Within ML-r2SCAN+rVV10 with HSE06 band edges, WO3 (001) covered by Pt (111) is found to have an electron barrier of 0.37 eV.
Within ML-r2SCAN+rVV10 with HSE06 band edges, ZnF2 (110) covered by Ta (110) is found to have an electron barrier of 1.39 eV.
Within ML-r2SCAN+rVV10 with HSE06 band edges, Si2N2O (010) covered by Ba (110) is found to have an electron barrier of 3.23 eV.
Within ML-r2SCAN+rVV10 with HSE06 band edges, WO3 (010) covered by Pb (111) is found to have an electron barrier of 0.09 eV.
BaO-terminated BaTiO3 (001) covered by TiAl (101) was studied in ML-r2SCAN+rVV10 with HSE06 band edges, where its electron barrier equals 0.05 eV.
corundum-structured Al2O3 (01−12) covered by Ce (111) was studied in ML-r2SCAN+rVV10 with HSE06 band edges, where its electron barrier equals 3.15 eV.
CaMoO4 (112) covered by Ag (001) was studied in ML-r2SCAN+rVV10 with HSE06 band edges, where its electron barrier equals 0.63 eV.
Within ML-r2SCAN+rVV10 with HSE06 band edges, BaF2 (110) covered by Ir (001) is found to have an electron barrier of 4.33 eV.
Mg-terminated KMgF3 (001) covered by Al3Sc (111) was studied in ML-r2SCAN+rVV10 with HSE06 band edges, where its electron barrier equals 3.83 eV.
La-terminated La2SiO5 (010) covered by Cd (0001) was studied in ML-r2SCAN+rVV10 with HSE06 band edges, where its electron barrier equals 2.31 eV.
Within ML-r2SCAN+rVV10 with HSE06 band edges, α-silicon nitride-structured Si3N4 (0001) covered by Ti (0001) is found to have an electron barrier of 3.42 eV.
β-gallia-structured Al2O3 (100) covered by AgMg (110) was studied in ML-r2SCAN+rVV10 with HSE06 band edges, where its electron barrier equals 1.91 eV.
Within ML-r2SCAN+rVV10 with HSE06 band edges, SnO2-terminated BaSnO3 (001) covered by Fe (110) is found to have an electron barrier of -0.39 eV.
Within ML-r2SCAN+rVV10 with HSE06 band edges, WO3 (−101) covered by La (001) is found to have an electron barrier of -0.02 eV.
Within ML-r2SCAN+rVV10 with HSE06 band edges, SnO2 (101) covered by Zr (0001) is found to have an electron barrier of -0.23 eV.
Within ML-r2SCAN+rVV10 with HSE06 band edges, Pb-terminated PbTiO3 (100) covered by Os (0001) is found to have an electron barrier of 1.11 eV.
Ir(001) on KBr(001) (rock salt structure) was studied in ML-r2SCAN+rVV10 with HSE06 band edges, where its electron barrier equals 2.58 eV.
KTaO3 (110) covered by V (110) was studied in ML-r2SCAN+rVV10 with HSE06 band edges, where its electron barrier equals -0.35 eV.
Within ML-r2SCAN+rVV10 with HSE06 band edges, LiTaO3 (10−10) covered by Ag (111) is found to have an electron barrier of 1.52 eV.
Pt(001) on SiO2(001) (α-cristobalite structure) was studied in ML-r2SCAN+rVV10 with HSE06 band edges, where its electron barrier equals 4.06 eV.
Within ML-r2SCAN+rVV10 with HSE06 band edges, Hf-terminated SrHfO3 (010) covered by W (110) is found to have an electron barrier of 2.07 eV.
BaSO4 (100) covered by Ir (001) was studied in ML-r2SCAN+rVV10 with HSE06 band edges, where its electron barrier equals 3.97 eV.
SrHfO3 (001) covered by Pb (001) was studied in ML-r2SCAN+rVV10 with HSE06 band edges, where its electron barrier equals 2.09 eV.
LaOCl (001) covered by Os (0001) was studied in ML-r2SCAN+rVV10 with HSE06 band edges, where its electron barrier equals 2.03 eV.